In place of calculations or measurements, all entries below give a machine-learned model's estimate of what the named method would yield. Some random noise has been added.

According to ML-estimated r²SCAN, the dopant segregation energy for the Zr0.9Al0.1O1.95/Si(001) heterointerface hosting one Sc atom in an interstitial position (remark: an idealized interface; a learned potential made the glass) equals -3.4 eV.
The minimum segregation energy (interface minus semiconductor interior, at the most favourable site) for the Pd2Ge (Fe2P type)/Si(111) interface with Sb occupying one Si site (remark: an idealized interface), according to ML-estimated r²SCAN, is -0.84 eV.
For the interfacial segregation energy (energy at the preferred interface site, taking the semiconductor interior as zero) for Be occupying one Si site at the plane of contact between TiB2 (AlB2 type) and Si(111) (remark: an idealized interface), the ML-estimated r²SCAN value is -1.2 eV.
Applied to the Se_Si substitutional defect in the interfacial region of WC (WC type)/Si(111) (remark: an idealized interface), ML-estimated r²SCAN gives the segregation energy (minimum dopant energy over interface sites minus its energy within the semiconductor) as about -2.75 eV.
Q: What is the ML-estimated r²SCAN segregation energy (final minus initial energy as the dopant leaves the semiconductor interior for the best interface site) for a single C interstitial sitting between the Lu film and the Si(110) surface (remark: an idealized interface)? A: about -3.3 eV.
The ML-estimated r²SCAN data give the dopant segregation energy (best interface site relative to the semiconductor interior, negative if the interface is preferred) for In on a host lattice site in the interfacial region of TiPt8/SiGe(110) (remark: an idealized interface) as -1.5 eV.
ML-estimated r²SCAN predicts the interfacial segregation energy (energy at the preferred interface site, taking the semiconductor interior as zero) for an extra Ta atom between lattice sites at the boundary between SiGe(001) and a film of Dy2O3 (remark: an idealized interface; a learned potential made the glass) to be -6.7 eV.
In this work, the interface segregation energy for the Al2Ti2O7/Si(001) heterointerface hosting one Fe atom in an interstitial position (remark: an idealized interface; a learned potential made the glass) at the ML-estimated r²SCAN level is 0.6 eV.
If ML-estimated r²SCAN is used for the H_i defect at the buried interface of Ta3Sn-covered Si(110) (remark: an idealized interface), the resulting segregation energy per dopant atom is -0.8 eV.
The segregation energy per atom (most stable interface position minus a position inside the semiconductor) that ML-estimated r²SCAN assigns to a single B interstitial at the buried interface of NiSi-covered SiGe(110) (remark: an idealized interface) is -3.1 eV.
The predicted interface segregation energy (lowest-energy interface site minus semiconductor bulk site) for Gd5Si3 on Si(111) with an extra Al atom between lattice sites at the interface (remark: an idealized interface), using ML-estimated r²SCAN, is -2.5 eV.
With the ML-estimated r²SCAN functional, the segregation energy (energy change on moving the dopant from inside the semiconductor to its most stable interface site) for the Ga-on-Si substitution at the Si(001) face beneath a layer of AlO1.29N0.14 (remark: an idealized interface; a learned potential made the glass) works out to -0.2 eV.
